Estimates, from a fitted model

For each compound: ML-estimated thermal expansion coefficient [10⁻⁶/K]; ML-estimated bulk modulus B [gigapascals]; ML-estimated average volume per atom [Å³]
CaAl0.8Ga3.2Se7: 11 40.8 24.9
Ca5As3O12.025I0.96H0.04 (No. 176): 14 81 14.60
Sc0.94Yb0.06BO3: 3.9 168 10.26
Hf0.94Zr0.06W2O8: -9 87 17.24
P2HCl7: 35 7.4 26.3
K2ZnO2 (No. 14): 21 48.3 17.63
Al0.91Sc0.09N: 4.5 193 10.76
MnPbS3: 13 44.9 21.5
TiIn0.81N0.19: 11 119 17.39
Hf2TeCS: 10 64 19.70
CsCuS2: 25 18.5 28.9
Na0.99Fe0.66Ni0.34O2 (No. 166): 11 132 10.42
HoAuS2 (No. 14): 7.8 59 23.6
Hf1.7Nb0.3SnC: 8 161 16.82
CNi2In (Fm-3m): 13 155 11.79
CsSc(WO4)2: 9 34.3 18.82
C3Ga2Zr5: 8.0 149 15.97
Sm3BaC: 10 37.0 31.4
Rb2GeAs2: 26 18.8 33.3
Nb3Sn0.9Ge0.1: 9 162 18.37
BaCu2: 19 36.9 24.6
Si0.9Y0.1O1.962: 6.9 73 13.11
Hf0.98Zr0.02C: 7.2 242 12.78
Tm3GeO (No. 62): 12 105 19.74
CrSn: 16 76 18.08
FePd2As0.4Te1.6: 16 92 18.69
In3Co6Ag3SnSe14: 11 52 22.5
Nb6CuSiN4: 8 248 12.48
K5LiCl2O6: 41 24.2 18.86
NiSn2P3: 11 89 19.38
Ca5P3O12.5F0.5H0.025: 13 95 12.51
Si0.9Ge0.1C4As4H10: 24 9.6 13.88